Estimated by a model fitted to DFT

P63/mmc Dy(10-10) on R-3m Th3N4(0001); ML-estimated r²SCAN+rVV10 (remark: this method failed a lab check: work of separation); work of separation (WoS): 1.94 J m⁻²
Pa-3 CuS2(110) on Pm-3m Ca3SnO(110); ML-estimated r²SCAN+rVV10 (remark: this method failed a lab check: work of separation); work of separation (WoS): 2.25 J m⁻²
Cd (0001) on top of AgLaOS (001); ML-estimated r²SCAN+rVV10 (remark: this method failed a lab check: work of separation); work of separation (WoS): 1.39 J m⁻²
Cu (110) on top of NdHg (110); ML-estimated r²SCAN+rVV10; work of separation (WoS): 2.42 J m⁻²
Be (0001) on top of CoSi (100); ML-estimated r²SCAN+rVV10; work of separation (WoS): 3.09 J m⁻²
cubic La (111) on top of BaTiF6 (11-20); ML-estimated r²SCAN+rVV10 (remark: this method failed a lab check: work of separation); work of separation (WoS): 1.16 J m⁻²
NbB2 (0001) on top of SrCl2 (111); ML-estimated r²SCAN+rVV10 (remark: this method failed a lab check: work of separation); work of separation (WoS): 0.69 J m⁻²
TiN (001) with a Sb (0001) overlayer; ML-estimated r²SCAN+rVV10 (remark: this method has passed no lab check, and failed one on pairs that react); interfacial cleavage energy: 0.71 J m⁻²
P63/mmc Ta4AlC3(0001) on P6/mmm CoSn(10-10); ML-estimated r²SCAN+rVV10; work of separation (WoS): 4.28 J m⁻²
Cu2HgSiS4 (110) on top of ZnSiN2 (100); ML-estimated r²SCAN+rVV10; work of separation (WoS): 0.98 J m⁻²
Im-3m Li(110) on C2/m Pt3Si(11-1); ML-estimated r²SCAN+rVV10; work of separation (WoS): 2.96 J m⁻²
Mo2GaC (0001) on top of hexagonal CdSe (10-10); ML-estimated r²SCAN+rVV10 (remark: this method failed a lab check: work of separation); work of separation (WoS): 2.19 J m⁻²
Zr5Te4 (110) on top of Mo2C (111); ML-estimated r²SCAN+rVV10; work of separation (WoS): 2.28 J m⁻²
ScSb (100) on top of hexagonal C (0001); ML-estimated r²SCAN+rVV10; work of separation (WoS): 0.34 J m⁻²
P63/mcm Nb5N6(10-10) on P4/mmm CoPt(001); ML-estimated r²SCAN+rVV10; work of separation (WoS): 4.42 J m⁻²
ilmenite-type CaSnO3 (10-14) on top of Ba3As2O8 (01-12); ML-estimated r²SCAN+rVV10; work of separation (WoS): 1.14 J m⁻²
SiC (110) [F-43m] on top of RbLuS2 (10-14); ML-estimated r²SCAN+rVV10; work of separation (WoS): 1.29 J m⁻²
HgCdO2 (100) on top of FeSe2 (010); ML-estimated r²SCAN+rVV10; work of separation (WoS): 0.76 J m⁻²
BeO (11−20) with a La (111) overlayer; ML-estimated r²SCAN+rVV10 (remark: this method failed a lab check: a work of adhesion's change between two substrates); interfacial cleavage energy: 1.02 J m⁻²
ScB12 (111) on top of hexagonal CdSe (0001)A; ML-estimated r²SCAN+rVV10 (remark: this method failed a lab check: work of separation); work of separation (WoS): 1.16 J m⁻²
I41/amd Sn(100) on P63/mcm Zr5Al3C(10-10); ML-estimated r²SCAN+rVV10; work of separation (WoS): 2.25 J m⁻²
Fm-3m Ir2P(111) on P6422 TaSi2(10-11); ML-estimated r²SCAN+rVV10; work of separation (WoS): 3.83 J m⁻²
LaBi (100) on top of Si (111); ML-estimated r²SCAN+rVV10 (remark: this method failed a lab check: work of separation); work of separation (WoS): 1.74 J m⁻²
Zr (10-11) on top of SrZrN2 (10-14); ML-estimated r²SCAN+rVV10 (remark: this method failed a lab check: work of separation); work of separation (WoS): 2 J m⁻²
HfS2 (0001) on top of Ge2As2Te5 (0001); ML-estimated r²SCAN+rVV10; work of separation (WoS): 0.28 J m⁻²
HfN (100) on top of RuO2 (110); ML-estimated r²SCAN+rVV10; work of separation (WoS): 4.09 J m⁻²
CuPd(110) on Ta2C(01−12) (anti-CdI2 structure); ML-estimated r²SCAN+rVV10 (remark: this method has passed no lab check, and failed one on pairs that react); interfacial cleavage energy: 3.83 J m⁻²
SrGa4 (112) on top of tetragonal BaTiO3 (100); ML-estimated r²SCAN+rVV10 (remark: this method failed a lab check: work of separation); work of separation (WoS): 1.1 J m⁻²
NbC (100) on top of CrB (010); ML-estimated r²SCAN+rVV10; work of separation (WoS): 3.8 J m⁻²
Pd4Se (100) on top of Cu3TaSe4 (110); ML-estimated r²SCAN+rVV10 (remark: this method failed a lab check: work of separation); work of separation (WoS): 1.63 J m⁻²
Nb3Sn (110) on top of Cu2GeS3 (010); ML-estimated r²SCAN+rVV10 (remark: this method failed a lab check: work of separation); work of separation (WoS): 3.74 J m⁻²
Pt (100) on top of ZrGe2 (021); ML-estimated r²SCAN+rVV10; work of separation (WoS): 3.96 J m⁻²